These calculated values have been blurred a little, so none is exact

| formula | space group | case | functional | result |
|---|---|---|---|---|
| wurtzite GaN | P63mc | Be on Ga's site next to interstitial Be | approximate hybrid DFT (HSE06) | pair binding energy (energy released on pairing) for neutral defects 5.12 eV |
| 4H-carborundum | - | pair made of a Si antisite on the C site and a P-on-C substitution (SiC–PC) | approximate hybrid DFT (HSE06) | pair binding energy (energy released on pairing) for P(C)^{+} + Si(C)^{0} → (P(C)-Si(C))^{+} 0.39 eV |